Estimated by a model fitted to DFT

formula, symmetry, system, method, remark, result
wurtzite gallium nitride, P63mc, Y-Ni pair (Y_{Ga}–Ni_{i}), ML-HSE06, -, binding energy (positive if they attract) (Y_Ga(0) + Ni_i(0) → Y_Ga–Ni_i(0)) 0.21 eV
diamond (carbon), -, N-Si pair (N_{C}–Si_{C}), surrogate HSE06, -, binding energy (positive if they attract) (between neutral defects) 1 eV
c-silicon, -, interstitial Li next to interstitial vanadium, ML-predicted HSE06, -, binding energy (positive if they attract) (between neutral defects) 0.65 eV
β-gallium(III) oxide, C2/m, vacancy-Be pair (V_{O}–Be_{i}), ML-predicted HSE06, shallow levels aren't counted, transition level above valence band (+4/+2) 2.05 eV
monoclinic ZrO2, P21/c, W on Zr's site next to interstitial Cr, ML-HSE06, -, binding energy (positive if they attract) (between neutral defects) 0.68 eV
corundum aluminum oxide, -, "diffusion of interstitial W, q=+6", ML-r²SCAN, -, migration barrier 4.93 eV
m-hafnia, -, Li-Y pair (Li_{Hf}–Y_{Hf}), ML-estimated HSE06, -, binding energy (positive if they attract) (between neutral defects) 1.2 eV
zinc-blende gallium arsenide, F-43m, As-Cd pair (As_{Ga}–Cd_{Ga}), estimated HSE06, shallow levels aren't counted, transition level above valence band (0/-1) 1.1 eV